Rough figures, taken from calculations and perturbed at random

According to approximate HSE06, Al migration by the interstitial mechanism in SiC (P63mc) (4H, charge +3) has a migration barrier (within the (0 0 1) plane) of 2.59 eV.